## Fr2NaInCl6 (Fm-3m)
ML-r²SCAN+rVV10 shifted to the HSE06 gap results
direct absorption onset at α = 10 μm⁻¹: 5.62 eV

## Sr3GeSe4 (Pmn21)
ML-r²SCAN+rVV10 shifted to the HSE06 gap results
direct absorption onset at α = 10 μm⁻¹: 3.09 eV

## Tl2BaF2Cl2 (Ama2)
ML-r²SCAN+rVV10 shifted to the HSE06 gap results
direct absorption onset at α = 10 μm⁻¹: 4.82 eV

## KTlCuBr3 (P21/m)
ML-r²SCAN+rVV10 shifted to the HSE06 gap results
direct absorption onset at α = 10 μm⁻¹: 4.35 eV

## double perovskite Sr2TbRuO6
ML-r²SCAN shifted to the HSE06 gap results
direct absorption onset at α = 10 μm⁻¹: 3.00 eV

## Rb2Y(CO3)2 (R-3m)
ML-r²SCAN shifted to the HSE06 gap results
direct absorption onset at α = 10 μm⁻¹: 6.22 eV

## ordered In0.75Ga1.25O3 (C2/m)
ML-r²SCAN shifted to the HSE06 gap results
direct absorption onset at α = 10 μm⁻¹: 4.69 eV

## MgBaO2 (R-3m)
ML-r²SCAN+U shifted to the HSE06 gap results
direct absorption onset at α = 10 μm⁻¹: 5.16 eV

## SrBSe2F (P4/mmm)
ML-r²SCAN shifted to the HSE06 gap results
direct absorption onset at α = 10 μm⁻¹: 3.62 eV

## K2GeTe3O12 (R-3m)
ML-r²SCAN shifted to the HSE06 gap results
direct absorption onset at α = 10 μm⁻¹: 4.59 eV

## Ba5Ca2Si2As2O16 (P21/m)
ML-r²SCAN shifted to the HSE06 gap results
direct absorption onset at α = 10 μm⁻¹: 6.81 eV

## C16H18As2O3 (P21)
ML-r²SCAN+rVV10 shifted to the HSE06 gap results
direct absorption onset at α = 10 μm⁻¹: 4.69 eV

## MnHfV4O12 (C2)
ML-r²SCAN+U shifted to the HSE06 gap results
direct absorption onset at α = 10 μm⁻¹: 3.21 eV

## Cs4Co3F10 (P-1)
ML-r²SCAN+U shifted to the HSE06 gap results
direct absorption onset at α = 10 μm⁻¹: 7.30 eV

## Ba2As2Te5 (P21)
ML-r²SCAN+rVV10 shifted to the HSE06 gap results
direct absorption onset at α = 10 μm⁻¹: 1.49 eV

## C6H10N4 (P21/c)
ML-r²SCAN+rVV10 shifted to the HSE06 gap results
direct absorption onset at α = 10 μm⁻¹: 4.13 eV

## YPS (P4122)
ML-r²SCAN shifted to the HSE06 gap results
direct absorption onset at α = 10 μm⁻¹: 2.46 eV

## RbLiPSe3 (C2/m)
ML-r²SCAN+rVV10 shifted to the HSE06 gap results
direct absorption onset at α = 10 μm⁻¹: 3.54 eV

## K2Pb3I8 (C2/m)
ML-r²SCAN shifted to the HSE06 gap+SOC results
direct absorption onset at α = 10 μm⁻¹: 3.11 eV

## Ba2Sr3BeMg2Si4O16 (P3m1)
ML-r²SCAN shifted to the HSE06 gap results
direct absorption onset at α = 10 μm⁻¹: 7.87 eV

## K2AgAs (C2/m)
ML-r²SCAN+rVV10 shifted to the HSE06 gap results
direct absorption onset at α = 10 μm⁻¹: 2.42 eV

## C6H5Ag2BrO5S (P21/c)
ML-r²SCAN+rVV10 shifted to the HSE06 gap results
direct absorption onset at α = 10 μm⁻¹: 4.25 eV

## AgN3O4 (Pbca)
ML-r²SCAN shifted to the HSE06 gap results
direct absorption onset at α = 10 μm⁻¹: 3.98 eV

## Li2HgGeSe4 (I-42m)
ML-r²SCAN+rVV10 shifted to the HSE06 gap results
direct absorption onset at α = 10 μm⁻¹: 2.76 eV

## Mg2In2Se6 (P21/c)
ML-r²SCAN+rVV10 shifted to the HSE06 gap results
direct absorption onset at α = 10 μm⁻¹: 2.44 eV

## P9H9ClCuN5 (P-1)
ML-r²SCAN+rVV10 shifted to the HSE06 gap results
direct absorption onset at α = 10 μm⁻¹: 3.70 eV

## In2Sn3O6 (P-4)
ML-r²SCAN+rVV10 shifted to the HSE06 gap results
direct absorption onset at α = 10 μm⁻¹: 2.77 eV

## La2Te3 (P42/nmc)
ML-r²SCAN+rVV10 shifted to the HSE06 gap results
direct absorption onset at α = 10 μm⁻¹: 2.35 eV

## HVCl2F4 (I4/mmm)
ML-r²SCAN+rVV10 shifted to the HSE06 gap results
direct absorption onset at α = 10 μm⁻¹: 2.74 eV

## C14H12BrAsO4 (C2)
ML-r²SCAN+rVV10 shifted to the HSE06 gap results
direct absorption onset at α = 10 μm⁻¹: 4.62 eV

## LaGdSiO5 (P21/c)
ML-r²SCAN shifted to the HSE06 gap results
direct absorption onset at α = 10 μm⁻¹: 7.12 eV

## Cs2HfS3 (Cmce)
ML-r²SCAN shifted to the HSE06 gap results
direct absorption onset at α = 10 μm⁻¹: 3.82 eV